Estimates, from a fitted model

For each compound: ML-estimated Debye temperature Θ_D [K]; ML-estimated maximum zone-centre phonon frequency [cm⁻¹]; ML-estimated tensile modulus [gigapascals]; ML-estimated α_L [10⁻⁶/K]
IrPS | 446, 510, 322, 5.4
Zn0.46Fe0.54Se | 231, 260, 58, 10.3
La2Co13.96Ti3.04 | 307, 310, 124, 10.8
chromium selenide bromide | 213, 290, 41.1, 18.2
KTl13 | 84.2, 110, 17.9, 29.5
Ba4Rh3O10 | 305, 680, 104, 14.8
TaPd5 | 313, 220, 228, 10.1
Sm4LuCd | 169, 130, 56, 12.8
Ru2O3 | 533, 650, 255, 7.2
BaHoGe | 208, 180, 64, 12.8
Tl2SiTe3 | 113, 400, 21.4, 20.9
Hf2GeS6 | 240, 390, 58, 10.4
Ce10RuSi3 | 185, 270, 58, 11.6
K3Zn2Br7 | 146, 240, 17.7, 33.9
NbPtP2 (Pnma) | 375, 460, 212, 9.2
LaPt2Sb2 | 198, 190, 90, 13.5
Ta0.9Zr0.1 | 248, 190, 166, 6.8
PdP1.2As1.8 | 307, 410, 117, 9.9
Co2Ti4S | 394, 420, 195, 10.4
CeP3Ni6 | 404, 400, 193, 12.5
Zr9Mo4Mg | 243, 270, 98, 7.9
Ba0.98Cu2Sn0.02GeSe2S2 (P3221) | 263, 370, 68, 11.6
chromium diarsenide | 431, 320, 195, 11.8
Ba6DyVRu2O14 | 325, 820, 105, 10.9